At the ML-r2SCAN+rVV10 level, bilayer GeI2 (remark: this method failed a lab check) shows an interfacial work of separation of 0.202 J/m2.
According to ML-r2SCAN+rVV10, the MoCoTeO$_{6}$ bilayer (remark: this method failed a lab check) has an interfacial work of separation of 0.543 J/m2.